Surrogate-model predictions

- SrSb₂O₆ (101̄2) on CaWO₄ (001): surrogate r2SCAN+rVV10 work of separation 1 J/m²